- Cs$_{2}$Mn$_{3}$NpS$_{6}$ (Fmmm, No. 69): ML-hybrid DFT (HSE06) predicted bandgap 2.33 eV